Machine-learning estimates, not calculations

We ran ML-HSE on a Si–C defect pair (Si_Hf–C_i) in baddeleyite-type HfO2 and found that its binding energy Eb for Fermi level at the host's own trapped hole's level (isolated defects minus complex) is 1.71 eV.
When an As–N defect pair (As_C–N_i) in 4H-SiC is calculated with surrogate HSE, the binding energy Eb for EF at the CBM (isolated defects minus complex) is 0.38 eV.